In(101) on top of Bi2O3(010) / ML-r2SCAN+rVV10 with HSE06 band edges / electron barrier 0.99 eV
V(110) on top of HfSiO4(101) / ML-r2SCAN+rVV10 with HSE06 band edges / electron barrier 2.61 eV